Estimated by a model fitted to DFT

When the CaMoO₄ (001)–La (001) interface is calculated with ML-estimated r2SCAN+rVV10 (remark: this method failed a lab check: a work of adhesion's change between two substrates), the interfacial work of separation is 1.59 J m⁻². We ran ML-estimated r2SCAN+rVV10 on I4/mmm TiAl3(101) on P42/nmc HfO2(001) (remark: this method failed a lab check: work of separation) and found that its interfacial work of separation is 2.07 J m⁻².